Machine-learning estimates, not calculations

Task: estimate the ML-HSE06 result for the Ag_C-Li_i complex in C in No. 227.
Answer: pairing energy (Ag_C′′′ + Li_i^• -> (Ag_C-Li_i)′′, energy released on pairing) 5.27 eV

Q: What does ML-HSE06 give for Ga on Al's site next to Ni on Al's site in theta-Al2O3 in C2/m?
A: The pairing energy (Ga_Al^× + Ni_Al′ -> (Ga_Al-Ni_Al)′, energy released on pairing) is -0.04 eV.